Estimated by a model fitted to DFT

[estimated r²SCAN+rVV10] SnSe(100) (Pnma)/tetragonal MgF2(101): interfacial work of separation = 0.29 J/m2